Estimates for ideal, clean interfaces

When Fd-3m LaRh2(100)/R-3m NaInS2(10-14) is calculated with ML-predicted r2SCAN+rVV10 (remark: this method failed a lab check: work of separation), the ideal work of separation (W_sep) is 1.56 J m⁻². When P6_3/mmc Ti3Al(0001)/Pm-3m SmRh(111) is calculated with ML-predicted r2SCAN+rVV10, the ideal work of separation (W_sep) is 3.62 J m⁻². We ran ML-predicted r2SCAN+rVV10 on Pm-3m LiTl(110) on R-3m KDyS2(10-14) (remark: this method failed a lab check: work of separation) and found that its ideal work of separation (W_sep) is 0.74 J m⁻². When P21/c Ba2TiO4(001) on I4/mmm Cs2HgO2(110) is calculated with ML-predicted r2SCAN+rVV10, the ideal work of separation (W_sep) is 0.64 J m⁻². When R-3m Y2C(10-14)/Pm-3m TbHg(100) is calculated with ML-predicted r2SCAN+rVV10, the ideal work of separation (W_sep) is 2.4 J m⁻². When P63/mmc LiO(11-20) on Pnnm PtO2(010) is calculated with ML-predicted r2SCAN+rVV10, the ideal work of separation (W_sep) is 1.91 J m⁻². We ran ML-predicted r2SCAN+rVV10 on Pbcn V2C(110) on Fd-3m Bi2Ir2O7(110) and found that its ideal work of separation (W_sep) is 5.3 J m⁻². We ran ML-predicted r2SCAN+rVV10 on the Pt(111)–NbO(110) interface (remark: this method has passed no lab check, and failed one on pairs that react) and found that its separation work is 3.92 J m⁻². When I4/m Ti4O5(100)/I4_122 CdAs2(100) is calculated with ML-predicted r2SCAN+rVV10 (remark: this method failed a lab check: work of separation), the ideal work of separation (W_sep) is 1.44 J m⁻². When Fm-3m Pt(100) on Fd-3m Ge(110) is calculated with ML-predicted r2SCAN+rVV10 (remark: this method failed a lab check: work of separation), the ideal work of separation (W_sep) is 4.25 J m⁻². When Pnma MoO3(100)/I4/m XeIF7(001) is calculated with ML-predicted r2SCAN+rVV10, the ideal work of separation (W_sep) is 0.09 J m⁻². When I4/mmm MoSi2(001) on P4/nmm BiOCl(001) is calculated with ML-predicted r2SCAN+rVV10 (remark: this method failed a lab check: work of separation), the ideal work of separation (W_sep) is 0.43 J m⁻².